According to ML-r2SCAN+rVV10, Fe(110) deposited on pseudobrookite-type Ta₃N₅(110) (remark: this method failed a lab check) has a W_sep of 2.4 J m⁻². At the ML-r2SCAN+rVV10 level, AgMg(110) deposited on N-terminated TaN(0001) (tungsten carbide type) (remark: this method failed a lab check) shows a W_sep of 3.1 J m⁻². According to ML-r2SCAN+rVV10, Pt(111) deposited on rock salt-type VC(001) (remark: this method failed a lab check) has a W_sep of 3.0 J m⁻². According to ML-r2SCAN+rVV10, Na(110) on Ta3N5(011) (pseudobrookite structure) (remark: this method failed a lab check) has a W_sep of 1.0 J m⁻². According to ML-r2SCAN+rVV10, Cu₃Au(111) deposited on X2 oxyorthosilicate-type Y₂SiO₅(001) (remark: this method failed a lab check) has a W_sep of 0.9 J m⁻². At the ML-r2SCAN+rVV10 level, W(110) deposited on CuAl2-type Mo₂B(101) (remark: this method failed a lab check) shows a W_sep of 5.5 J m⁻². At the ML-r2SCAN+rVV10 level, CuAu(101) on TiSi-ended Ti5Si3(0001) (Mn5Si3 structure) (remark: this method failed a lab check) shows a W_sep of 2.9 J m⁻². At the ML-r2SCAN+rVV10 level, Ni(001) deposited on B-type pentoxide-type Ta₂O₅(111) (remark: this method failed a lab check) shows a W_sep of 1.5 J m⁻². At the ML-r2SCAN+rVV10 level, Rh(001) deposited on anti-CdI2-type Ta₂C(011̄1) (remark: this method failed a lab check) shows a W_sep of 5.2 J m⁻². At the ML-r2SCAN+rVV10 level, RuAl(110) deposited on SiO₂(100) (rutile type) (remark: this method failed a lab check) shows a W_sep of 0.4 J m⁻². At the ML-r2SCAN+rVV10 level, Mg(0001) deposited on orthorhombic perovskite-type LaScO₃(010) (remark: this method failed a lab check) shows a W_sep of 1.4 J m⁻². According to ML-r2SCAN+rVV10, Li(110) on In2O3(110) (bixbyite structure) (remark: this method failed a lab check) has a W_sep of 2.5 J m⁻². At the ML-r2SCAN+rVV10 level, Fe(110) deposited on BN(0001) (layered boron nitride type) (remark: this method failed a lab check) shows a W_sep of 0.6 J m⁻². At the ML-r2SCAN+rVV10 level, Fe(110) deposited on scheelite-type SrMoO₄(001) (remark: this method failed a lab check) shows a W_sep of 1.2 J m⁻². According to ML-r2SCAN+rVV10, Ag(111) deposited on Sn-terminated orthorhombic perovskite-type CaSnO₃(010) (remark: this method failed a lab check) has a W_sep of 1.2 J m⁻². According to ML-r2SCAN+rVV10, Pt₃Sn(111) deposited on cubic perovskite-type KTaO₃(110) (remark: this method failed a lab check) has a W_sep of 0.7 J m⁻².